Within ML-r2SCAN+rVV10, KAlF4 (P4/mbm) is found to have a rigidity modulus of 38.1 GPa. Within ML-r²SCAN, K4MoO5 (P-1) is found to have a rigidity modulus of 16.8 GPa. Ti3NiAl2Ga3 (P-62m) was studied in ML-r²SCAN, where its rigidity modulus equals 78 GPa. LuSe2 (P4/nmm) was studied in ML-r²SCAN, where its rigidity modulus equals 37.9 GPa. Within ML-r²SCAN, LaAgSn (Pnma) is found to have a rigidity modulus of 34.0 GPa. Within ML-r2SCAN+rVV10, SmAl4O (Cmcm) is found to have a rigidity modulus of 48.6 GPa. Y3InSe2 (Immm) was studied in ML-r2SCAN+rVV10, where its rigidity modulus equals 41.9 GPa. Zr4TiC5 (R-3m) was studied in ML-r²SCAN, where its rigidity modulus equals 171 GPa. Within ML-r²SCAN, Sc5Ga6Ru3O24 (C2/m) is found to have a rigidity modulus of 84 GPa. Within ML-r2SCAN+rVV10, CdSnSbAs (Cc) is found to have a rigidity modulus of 22.2 GPa. Hf4Ru7Sn6 (P2_1/m) was studied in ML-r²SCAN, where its rigidity modulus equals 70 GPa. Within ML-GGA-PBEsol, CaHf6GeN6 (P4/mmm) is found to have a rigidity modulus of 122 GPa. Bi2MoTe2 (R-3m) was studied in ML-r2SCAN+rVV10, where its rigidity modulus equals 15.7 GPa. Within ML-r²SCAN, BaSrSnGe (Amm2) is found to have a rigidity modulus of 22.9 GPa. Sn4SbSeS2 (P2/m) was studied in ML-r2SCAN+rVV10, where its rigidity modulus equals 26.5 GPa. Within ML-r²SCAN, ZnTeS3 (Pnma) is found to have a rigidity modulus of 17.6 GPa. SrPt(SO4)2 (C2/c) was studied in ML-r²SCAN, where its rigidity modulus equals 19.3 GPa. HfTiBiAs (P-6m2) was studied in ML-r²SCAN, where its rigidity modulus equals 61 GPa. Within ML-r2SCAN+rVV10, NdRh6Ga4 (Cmmm) is found to have a rigidity modulus of 75 GPa. Sr7Li2In2 (Imm2) was studied in ML-r²SCAN, where its rigidity modulus equals 9.5 GPa. Within ML-r²SCAN, Na3PO3Se (R3c) is found to have a rigidity modulus of 19.4 GPa. Within ML-GGA-PBEsol, Ca3Au2Si2Se4 (R-3m) is found to have a rigidity modulus of 23.0 GPa. UCl3·6H2O (P2/c) was studied in ML-r2SCAN+rVV10, where its rigidity modulus equals 9.4 GPa. Cs4ReNi2Ir2W2 (Pm) was studied in ML-r²SCAN, where its rigidity modulus equals 12.4 GPa.